KErS2 (R-3m), at 300 K / ML-r2SCAN+rVV10 / isotopically pure lattice thermal conductivity 5.6 W/(m K)